Estimates, from a fitted model

Summary
CsFeAs₂O₇
ML-estimated compression modulus: 29.7 gigapascals
Summary
Ti9Bi8
ML-estimated compression modulus: 58 gigapascals
Summary
Nb₂Mo
ML-estimated compression modulus: 232 gigapascals
Summary
CeSi₃
ML-estimated compression modulus: 91 gigapascals